Approximate values from a learned model (not calculations):

At the ML-r2SCAN+rVV10 level, K3SbS4 (space group R3c) (at 300 K) shows a lattice thermal conductivity (kL) of 0.43 W/m·K.
At the ML-DFT (r2SCAN) level, CaB2HfO6 (space group R3m) (at a temperature of 300 K) shows a lattice thermal conductivity (kL) of 5.0 W/m·K.
At the ML-r2SCAN+rVV10 level, BeIn2SnSb4 (space group I-42m) (at 300 K) shows a lattice thermal conductivity (kL) of 12.5 W/m·K.
At the ML-r2SCAN+rVV10 level, AgTaRbKS4 (space group P4/mmm) (at a temperature of 300 K) shows a lattice thermal conductivity (kL) of 0.51 W/m·K.
According to ML-r2SCAN+rVV10, VAg2CsSeS3 (space group Ama2) (at a temperature of 300 K) has a lattice thermal conductivity (kL) of 0.40 W/m·K.
At the ML-r2SCAN+rVV10 level, In2ZnGe3Sb3As (space group Pccm) (at a temperature of 300 K) shows a lattice thermal conductivity (kL) of 7.2 W/m·K.
According to ML-DFT (r2SCAN), AgTeO4 (space group P2_1/c) (at a temperature of 300 K) has a lattice thermal conductivity (kL) of 14.1 W/m·K.
At the ML-r2SCAN+U level, RbFeF3 (space group Cmcm) (at 300 K) shows a lattice thermal conductivity (kL) of 2.00 W/m·K.